Estimates from a network trained on simulations for materials that may not exist (not simulated directly):

formula & symmetry & system & functional & result \\
\hline
BaB2Sb2O7 & R32 & - & ML-r2SCAN & predicted hydrostatic deformation potential of the gap (dE_g/dlnV) 2.6 eV \\
GaSiCN & R3m & - & ML-r2SCAN & E-modulus 378 GPa \\
Te₂WS₄ & I-42m & - & ML-r²SCAN+rVV10 and r²SCAN & largest thickness-shear coupling k² 1 % \\
Be₄BO₄N & Cmc2₁ & - & ML-r2SCAN & wavenumber of the highest-lying longitudinal polar phonon 1223 1/cm \\
Hf4GaN2 & Cmcm & - & ML-r2SCAN & avg. Im ε_inter for λ from 800 to 2500 nm 30 \\
face-centered cubic Pt(100)/tetragonal HgI₂(001) & - & - & ML-r²SCAN+rVV10 & dipole-induced potential shift at the interface 0.9 eV \\
Ra₂SiS₄ & Pnma & temperature: 300 K & ML-r2SCAN & CV 1.3 MJ/(m³ K) \\
SrTbYAl & F-43m & - & ML-r2SCAN & lowest plasmon excitation energy 11 eV \\
Na2Al2Fe6Ge2O17 & I-4 & - & ML-r2SCAN & elastic modulus c44 51 GPa \\
ZnMoB₂ & Amm2 & - & ML-r2SCAN & unscreened free-carrier plasma energy ħω_p 4.1 eV \\
VCrCoPt & Pmmm & - & ML-r2SCAN & maximum plasma frequency 5.3 eV \\
Ba₄As₂S & I4₁/amd & - & ML-r²SCAN + spin-orbit coupling & conduction-band spin-splitting constant α 0.000 eV Å \\
LaMg4Nb5 & P4/mmm & - & ML-r2SCAN & density ρ 5.4 g/cc \\
Pd₃Sc₂S₆ & R32 & - & ML-r2SCAN & maximum phonon frequency 384 1/cm \\
Hf₂V₂Ir & I4/mmm & - & ML-r2SCAN & resistivity–mean free path product along the worst axis 38 ×10⁻¹⁶ Ω m² \\
C₂₁H₂₁NO (001) & P1 & from the bulk band edges & ML-r2SCAN & CBM depth below vacuum 1.9 eV \\
Na₁₀Cd₅Si₂Ge₃Se₂₀ & P-1 & - & ML-r²SCAN + spin-orbit coupling & electronic band gap at the r2SCAN+SOC level 1.9 eV \\
Ag₂Ni₂Si & Immm & - & ML-r2SCAN & reflectance at the local minimum of the reflection spectrum 44 % \\
Ca₄Cu₃S₅ & I222 & - & ML-r²SCAN+rVV10 & R(550 nm) 19 % \\
Ba₃Ta₃VAs₂O₁₈ & P1 & - & ML-r²SCAN+rVV10 & predicted smallest direct gap 3.3 eV \\
Cu₂NiF₆ & C2/m & - & ML-r²SCAN+U & magnetization M 0.00 μB/atom \\
La₂Co₂O₇ & I-4 & - & ML-r²SCAN+U & density ρ 6.0 g/cc \\
Rh₅ZnAs & P4/mmm & - & ML-r2SCAN & elastic modulus c33 285 GPa \\
RuPd (100) & P2₁3 & - & ML-r2SCAN & predicted forbidden gap width at the crystal surface 0.6 eV \\